In place of calculations or measurements, all entries below give a machine-learned model's estimate of what the named method would yield. Some random noise has been added.

ML-estimated r2SCAN relaxed separation work (lower of the values for leaving the impurity on the film or on the substrate) for Sn(100) on MoN(0001) (δ-MoN structure) with B impurities at 3.5e14 cm⁻² where the two meet (remark: not checked against measurements): 1.0 J/m2.
For an interface holding 8.9 atoms/nm² of S between CuAu(101) and LiF(001) (rock salt structure) (remark: this method failed a lab check: a work of adhesion's change between two substrates), the relaxed work of adhesion at the ML-estimated r2SCAN+rVV10 level of theory is 0.4 J/m2.
The entry for Co(0001) on TiC(110) (rock salt structure) with 5.7 atoms of N per square nanometre trapped beneath the film (remark: this method has passed no lab check, and failed one on pairs that react) records the ML-estimated r2SCAN+rVV10 relaxed separation energy per unit area as 3.25 J/m2.
ML-estimated r2SCAN puts the work of separation (relaxed, with the impurity staying on whichever surface gives the lower energy) for Ir(111)/Ti-ended Ti5Si3(10-11) (Mn5Si3 structure) with F impurities at 9.0e14 cm⁻² between film and substrate (remark: not checked against measurements) at 1.29 J/m².
The impurity-modified work of separation obtained with ML-estimated r2SCAN+rVV10 for La(111)/Hf-ended orthorhombic perovskite-type SrHfO3(010) with 11.3 atoms/nm² of B between film and substrate (remark: this method failed a lab check: a work of adhesion's change between two substrates) is 0.83 J/m².
Entry for the W(110)/quartz-type SiO2(0001) interface after the addition of Cl at a dose of 1.2e15 cm^-2 (remark: not checked against measurements): ML-estimated r2SCAN separation energy per unit area (after relaxation, impurity kept on the side that minimizes the energy) = 0.0 J/m2.
